{"formula": "CoMoTaW", "sg": "P4mm, no. 99", "xc": "ML-r²SCAN", "mean atomic volume [Å^3/atom]": 15.1}